Output of a DFT surrogate for known or invented materials (not simulated directly):

When HfPdH [P4/nmm, #129] is calculated with ML-r²SCAN, the theoretical density is 13 g/cm^3.

We ran ML-r²SCAN on Zr6In2SnTe3 [R3m, #160] and found that its theoretical density is 7.2 g/cm^3.

We ran ML-r²SCAN on NiZr(SeO4)3 [R3c] and found that its theoretical density is 3.6 g/cm^3.

When Ba2BiCoO5 [Pbcm, #57] is calculated with ML-r2SCAN+U, the theoretical density is 6.7 g/cm^3.

We ran ML-r2SCAN+rVV10 on MgBaGe2As4 [I-4, #82] and found that its theoretical density is 4.8 g/cm^3.

When Ba2SnSe3S [P21, #4] is calculated with ML-r2SCAN+rVV10, the theoretical density is 4.9 g/cm^3.

We ran ML-r²SCAN on Ca4Zr2SiPdPt6 [P1, #1] and found that its theoretical density is 10 g/cm^3.

When Ag2MgNi3Sn4 [P-4m2, #115] is calculated with ML-r²SCAN, the theoretical density is 8.1 g/cm^3.

When Li12Ca2ScAgO13 [P21/c, #14] is calculated with ML-r²SCAN, the theoretical density is 3.1 g/cm^3.

When LiTi2O4 [Fd-3m, #227] is calculated with ML-r²SCAN, the theoretical density is 3.8 g/cm^3.

When Co7Sn16TcO32 [Cm, #8] is calculated with ML-r²SCAN, the theoretical density is 6.2 g/cm^3.

When MnTeSe3 [P21/m, #11] is calculated with ML-optB86b-vdW, the theoretical density is 5.7 g/cm^3.